Estimates from a network trained on simulations for real and hypothetical materials:

orthorhombic TiSnTe4 (Cmc2_1)
functional: ML-r2SCAN+D4
modulus of elasticity in tension: 38.4 GPa

Cu3NbSe3S (R3m)
functional: ML-DFT-r2SCAN
largest effective e31 of a substrate-clamped film: 0.154 C/m²

ZrSn2Se6 (C2/c)
functional: ML-r2SCAN+rVV10
E_coh per atom: 3.99 eV per atom

tetragonal Y2Ni3AlGe4 (P-4m2)
functional: ML-DFT-r2SCAN
width of the photon-energy range with hyperbolic dispersion: 0.000 eV

trigonal NiMnSn2 (P-3m1)
functional: ML-DFT-r2SCAN
ν: 0.267

BaGdZn2MoO8 (Cm)
functional: ML-DFT-r2SCAN
electronic zero-frequency reflectivity R(0): 0.152

triclinic ZnTiSb2O6 (P1)
functional: ML-DFT-r2SCAN
maximum g33 over all directions: 247 mV m/N

amorphous Ta16Si11B4.4O68.6
functional: ML-r2SCAN+rVV10
remark: a learned potential made the glass
average bond distance: 1.788 Å

monoclinic Rb2K4Zn2O5 (C2/m)
functional: ML-DFT-r2SCAN
ν: 0.339

tetragonal Li12Ag8I6Cl4O5 (I4/mmm)
functional: ML-r2SCAN+rVV10 shifted to the HSE06 gap
estimated absorption threshold measured from the band-gap energy: 0.551 eV

orthorhombic Ni3Cu2Ga3 (Cmcm)
functional: ML-DFT-r2SCAN
interband contribution to ε2 at 0.75 eV: 43.2

tetragonal SmAu2Si2 (I4/mmm)
functional: ML-DFT-r2SCAN
second-order elastic constant C33: 200 GPa